At the ML-r2SCAN+rVV10 level, C40-structured TaSi2(0001) covered by Ag(111) (remark: this method failed a lab check) shows a separation work of 2.35 J/m2.